## YI2F (P63/mmc)
ML-r2SCAN+rVV10 shifted to the HSE06 gap results
absorption threshold for vertical transitions at α = 1 μm⁻¹: 3.83 eV

## Sr2ScPaO6 (Fm-3m)
ML-r2SCAN shifted to the HSE06 gap results
absorption threshold for vertical transitions at α = 1 μm⁻¹: 5.93 eV

## KNa3Sr2Br6Cl2 (Immm)
ML-r2SCAN+rVV10 shifted to the HSE06 gap results
absorption threshold for vertical transitions at α = 1 μm⁻¹: 5.72 eV

## LuAgOSe (Pcca)
ML-r2SCAN shifted to the HSE06 gap results
absorption threshold for vertical transitions at α = 1 μm⁻¹: 2.48 eV

## Si16H13F6As5O (P1)
ML-r2SCAN+rVV10 shifted to the HSE06 gap results
absorption threshold for vertical transitions at α = 1 μm⁻¹: 3.06 eV

## KLiPbSe2 (C2/m)
ML-r2SCAN+rVV10 shifted to the HSE06 gap results
absorption threshold for vertical transitions at α = 1 μm⁻¹: 2.30 eV

## K3PdIn3O8 (Cm)
ML-r2SCAN shifted to the HSE06 gap results
absorption threshold for vertical transitions at α = 1 μm⁻¹: 3.53 eV

## TiV2MoO10 (P4)
ML-r2SCAN+U shifted to the HSE06 gap results
absorption threshold for vertical transitions at α = 1 μm⁻¹: 3.37 eV

## MnAlF4 (P-1)
ML-r2SCAN+U shifted to the HSE06 gap results
absorption threshold for vertical transitions at α = 1 μm⁻¹: 4.72 eV

## AgPbF4 (I4/mcm)
ML-r2SCAN shifted to the HSE06 gap results
absorption threshold for vertical transitions at α = 1 μm⁻¹: 2.34 eV

## InGd3O6 (Ibam)
ML-r2SCAN shifted to the HSE06 gap results
absorption threshold for vertical transitions at α = 1 μm⁻¹: 4.60 eV

## Na3VO4 (P21/c)
ML-r2SCAN shifted to the HSE06 gap results
absorption threshold for vertical transitions at α = 1 μm⁻¹: 5.59 eV

## TiN2O7 (P2_1)
ML-r2SCAN shifted to the HSE06 gap results
absorption threshold for vertical transitions at α = 1 μm⁻¹: 4.42 eV

## BiIr3S6 (P-31c)
ML-r2SCAN shifted to the HSE06 gap results
absorption threshold for vertical transitions at α = 1 μm⁻¹: 1.49 eV

## K6Sr2Er4Ti6S23 (P21/c)
ML-r2SCAN shifted to the HSE06 gap results
absorption threshold for vertical transitions at α = 1 μm⁻¹: 2.66 eV

## Ag2Ga2SeS3 (C2)
ML-r2SCAN shifted to the HSE06 gap results
absorption threshold for vertical transitions at α = 1 μm⁻¹: 2.15 eV

## TlNiIO6 (P312)
ML-r2SCAN shifted to the HSE06 gap results
absorption threshold for vertical transitions at α = 1 μm⁻¹: 1.69 eV

## Sr3SnBr8 (I4/mmm)
ML-r2SCAN+rVV10 shifted to the HSE06 gap results
absorption threshold for vertical transitions at α = 1 μm⁻¹: 4.26 eV

## C2H20CdN6O12S2 (P-1)
ML-r2SCAN+rVV10 shifted to the HSE06 gap results
absorption threshold for vertical transitions at α = 1 μm⁻¹: 6.97 eV

## Na2Bi2TiSe6 (C2/m)
ML-r2SCAN shifted to the HSE06 gap results
absorption threshold for vertical transitions at α = 1 μm⁻¹: 1.43 eV

## SnRuCl6 (C2/m)
ML-r2SCAN+rVV10 shifted to the HSE06 gap results
absorption threshold for vertical transitions at α = 1 μm⁻¹: 2.30 eV

## C4H6BeN6Ag2Se4 (P2/c)
ML-r2SCAN+rVV10 shifted to the HSE06 gap results
absorption threshold for vertical transitions at α = 1 μm⁻¹: 3.27 eV

## CsLaS2 (R-3m)
ML-r2SCAN+rVV10 shifted to the HSE06 gap results
absorption threshold for vertical transitions at α = 1 μm⁻¹: 3.57 eV

## MnHSeBr (R-3)
ML-r2SCAN+rVV10 shifted to the HSE06 gap results
absorption threshold for vertical transitions at α = 1 μm⁻¹: 3.49 eV

## C5H5N3SeS (P2_1/c)
ML-r2SCAN+rVV10 shifted to the HSE06 gap results
absorption threshold for vertical transitions at α = 1 μm⁻¹: 3.37 eV

## LaYSe3 (Cmcm)
ML-r2SCAN+rVV10 shifted to the HSE06 gap results
absorption threshold for vertical transitions at α = 1 μm⁻¹: 1.99 eV

## CsCH2SO3 (P2_1/m)
ML-r2SCAN shifted to the HSE06 gap results
absorption threshold for vertical transitions at α = 1 μm⁻¹: 6.73 eV

## Sr3(BiO3)2 (Pnnm)
ML-r2SCAN shifted to the HSE06 gap results
absorption threshold for vertical transitions at α = 1 μm⁻¹: 3.71 eV

## Mg13Cd4Te2S15 (P-3)
ML-r2SCAN+rVV10 shifted to the HSE06 gap results
absorption threshold for vertical transitions at α = 1 μm⁻¹: 2.87 eV

## Gd2W3Se12 (C2/c)
ML-r2SCAN shifted to the HSE06 gap results
absorption threshold for vertical transitions at α = 1 μm⁻¹: 1.80 eV

## KCr(CO3)2 (P1)
ML-r2SCAN shifted to the HSE06 gap results
absorption threshold for vertical transitions at α = 1 μm⁻¹: 4.60 eV

## Mg2Be3ZnCd6S12 (P3m1)
ML-r2SCAN+rVV10 shifted to the HSE06 gap results
absorption threshold for vertical transitions at α = 1 μm⁻¹: 2.90 eV